Machine-learning estimates, not calculations

We ran ML-predicted r2SCAN meta-GGA on diffusion of Si-site Zr via Si vacancies in 3C-SiC (net charge 0) and found that its migration barrier is 5.2 eV.

We ran surrogate r2SCAN meta-GGA on migration of the Sb interstitial in diamond-cubic Ge (singly positive) and found that its migration barrier is 0.96 eV.

We ran ML-estimated HSE06 hybrid DFT on Pd migration by the interstitial mechanism in LiTaO3 (space group R3c) (rhombohedral, charge 0) and found that its migration barrier is 0.79 eV.

We ran surrogate r2SCAN meta-GGA on diffusion of O-site F via O vacancies in anatase TiO2 (singly positive) and found that its migration barrier is 2.31 eV.

When Sn migration by the vacancy mechanism in CdTe (space group F-43m) (zinc-blende, on Cd's site, paired with a vacancy of Cd, charge -2) is calculated with surrogate r2SCAN meta-GGA, the migration barrier is 1.61 eV.

When Fe migration by the interstitial mechanism in ZrSiO4 (space group I41/amd) (zircon-type, charge +1) is calculated with surrogate HSE06 hybrid DFT, the migration barrier is 0.44 eV.

When migration of the Nb interstitial in rhombohedral LaAlO3 (net charge +5) is calculated with surrogate r2SCAN meta-GGA, the migration barrier is 3.33 eV.

We ran estimated r2SCAN meta-GGA on diffusion of Ni-site In via Ni vacancies in orthorhombic NiSi and found that its migration barrier is 2.45 eV.

We ran ML-r2SCAN meta-GGA on diffusion of Ga-site Fe via Ga vacancies in zincblende GaAs (triply negative) and found that its migration barrier is 1.97 eV.

We ran ML-estimated r2SCAN meta-GGA on migration of the Br interstitial in fluorite-type CaF2 (singly negative) and found that its migration barrier is 0.73 eV.

When migration of the W interstitial in β-Ga2O3 (net charge +4) is calculated with ML-r2SCAN meta-GGA, the migration barrier is 1.49 eV.

We ran estimated HSE06 hybrid DFT on migration of the C interstitial in bixbyite Sc2O3 (doubly positive) and found that its migration barrier is 1.88 eV.

When As migration by the interstitial mechanism in YOF (space group R-3m) (rhombohedral, charge -1) is calculated with ML-estimated r2SCAN meta-GGA, the migration barrier is 1.19 eV.

When migration of the C interstitial in zincblende BAs (singly negative) is calculated with surrogate HSE06 hybrid DFT, the migration barrier is 1.23 eV.

We ran ML-predicted r2SCAN meta-GGA on migration of the Ge interstitial in zincblende InP (net charge +4) and found that its migration barrier is 1.92 eV.

We ran surrogate r2SCAN meta-GGA on Si migration by the interstitial mechanism in Cu2O (space group Pn-3m) (cuprite, charge +4) and found that its migration barrier is 1.15 eV.